Estimated by a model fitted to DFT

[estimated r²SCAN+rVV10] cubic NbN(100) deposited on HfC(100): work of separation = 1.61 J/m²
[estimated r²SCAN+rVV10] AgScO2(11-20) deposited on Cu2CdGeTe4(103): work of separation = 0.86 J/m²